Source of all values: a machine-learned model estimating the named method's output, not calculations or measurements. Some random noise has been added.

Our surrogate HSE06 estimate of the pair binding energy for a pair of adjacent defects in Si (Fd-3m) comprising Mg on a host lattice site and Zr at an interstitial site (remark: all defects neutral) is about 2.05 eV.
In surrogate HSE06, the defect-pair binding energy (all species neutral, positive for attraction) associated with one Sb atom in place of a host Si atom and Hf at a site normally held by Si in adjacent positions in the SiGe lattice is -0.3 eV.
Our surrogate HSE06 estimate of the pairwise binding energy for silicon with S on a host lattice site sitting right next to the Zr_Si substitutional defect (remark: all defects neutral) is 1.6 eV.
Our surrogate HSE06 estimate of the defect-pair binding energy for an interstitial Li atom paired with the Cd_Si substitutional defect at nearest-neighbour distance in Si (Fd-3m) (remark: all defects neutral) is 1.8 eV.
For the binding energy of the added interstitial of Al at an interstitial site attached to a single P2V defect in Ge (Fd-3m) (remark: all defects neutral), surrogate HSE06 yields about 5.2 eV.
Surrogate HSE06 interstitial detachment energy (cost of moving the added interstitial far from the cluster, all species neutral) for Pd at an interstitial site added to a dopant-vacancy complex of composition Se4V in Si: 0.7 eV.
Surrogate HSE06 puts the defect-pair binding energy for the nearest-neighbour configuration of the Cr_i defect and the Co interstitial in Ge (remark: all defects neutral) at 1.3 eV.
In the case of Pt at a site normally held by Ge immediately neighbouring the Zn interstitial in SiGe, the binding energy (neutral pair relative to its separate neutral parts, positive if bound) from surrogate HSE06 is 1.70 eV.
Surrogate HSE06 capture energy (drop in energy on adding one neutral interstitial to the neutral cluster) for B at an interstitial site added to the vacancy-centred AsV cluster in Si: 6.70 eV.
Here the pair dissociation energy (energy needed to split the neutral pair into isolated neutral defects) for the 1NN complex of interstitial Pd with the Hf-on-Si substitution in silicon is given by surrogate HSE06 as 0.8 eV.
What does surrogate HSE06 give for the attachment energy (one extra neutral interstitial joining a neutral cluster, positive if bound) of the S_i defect bound to the CV complex in Ge (Fd-3m)? 3.8 eV.
The value we adopt for the surrogate HSE06 pairing energy (isolated neutral defects minus neutral pair, positive if bound) of interstitial Pt immediately neighbouring one F atom in place of a host Si atom in SiGe, ordered as zinc blende (the real alloy is random) is about 2.5 eV.
If you need the pairwise binding energy for the nearest-neighbour pair of Pt at a site normally held by Si and substitutional Co on the Ge site in SiGe (F-43m) (remark: all defects neutral), surrogate HSE06 gives about 0.27 eV.
Density functional theory with surrogate HSE06 puts the trap binding energy (last interstitial only, all species neutral, positive if trapped) for the Al interstitial attached to a single Al3V defect in Ge (Fd-3m) at 3.41 eV.
For a pair of adjacent defects in Si (Fd-3m) comprising a single Y atom replacing Si and an interstitial Zr atom, the surrogate HSE06 binding energy (drop in energy from two distant neutral defects to one neutral pair) is 2.5 eV.
[surrogate HSE06] The neutral-state binding energy for the nearest-neighbour pair of an interstitial N atom and a single Pd interstitial in germanium is about 1.07 eV.
